Surrogate-model predictions

Ru(0001) [P6₃/mmc]/Cu₃Au(100) [Pm3̄m] stack by ML-predicted r2SCAN+rVV10 → work of separation 4.07 J m⁻²
RuAl(110) bonded to Al-terminated Ti₂AlN(0001) (211 MAX structure) by ML-predicted r2SCAN+rVV10 (remark: this method has passed no lab check, and failed one on pairs that react) → work of separation 4.09 J m⁻²
Ti₈Se₃(001) [C2/m]/Al(110) [Fm3̄m] stack by ML-predicted r2SCAN+rVV10 → work of separation 2.42 J m⁻²
Fm-3m Pt(111) on P4/nmm PrOCl(001) by ML-predicted r2SCAN+rVV10 (remark: this method failed a lab check: work of separation) → work of separation 0.64 J m⁻²
IrO₂(100) [P4₂/mnm]/TiRu(100) [Pm3̄m] stack by ML-predicted r2SCAN+rVV10 → work of separation 6.11 J m⁻²
Sr(111) bonded to WSi₂(101) (molybdenum disilicide structure) by ML-predicted r2SCAN+rVV10 (remark: this method has passed no lab check, and failed one on pairs that react) → work of separation 2.23 J m⁻²
RuO₂(110) [P4₂/mnm]/MoTe₂(001) [P2₁/m] stack by ML-predicted r2SCAN+rVV10 → work of separation 0.68 J m⁻²
AgCuS(010) [Cmcm]/SrBi₂Ta₂O₉(100) [Cmc2₁] stack by ML-predicted r2SCAN+rVV10 → work of separation 0.75 J m⁻²
Rh(111) [Fm3̄m]/Si₂CN₄(100) [Aea2] stack by ML-predicted r2SCAN+rVV10 (remark: this method failed a lab check: work of separation) → work of separation 1.97 J m⁻²
LaGa₂(101̄1) [P6/mmm]/V₃B₂(201) [P4/mbm] stack by ML-predicted r2SCAN+rVV10 → work of separation 2.74 J m⁻²
NdSe(100) [Fm3̄m]/BaSb₂O₆(112̄0) [P3̄1m] stack by ML-predicted r2SCAN+rVV10 (remark: this method failed a lab check: work of separation) → work of separation 2.48 J m⁻²
Pmmn Cu3Sn(100) on Fddd TiSi2(010) by ML-predicted r2SCAN+rVV10 → work of separation 2.66 J m⁻²
HfB₁₂(111) [Fm3̄m]/ThIr₅(0001) [P6/mmm] stack by ML-predicted r2SCAN+rVV10 → work of separation 6.42 J m⁻²
Ni₃Sn₄(100) [C2/m]/YSi₂(112̄0) [P6/mmm] stack by ML-predicted r2SCAN+rVV10 → work of separation 2.58 J m⁻²
P63/m Sr3GaN3(0001) on Fm-3m BaF2(111) by ML-predicted r2SCAN+rVV10 → work of separation 0.86 J m⁻²
Ag(100) [Fm3̄m]/Ni₃Ge(100) [Pm3̄m] stack by ML-predicted r2SCAN+rVV10 → work of separation 3.37 J m⁻²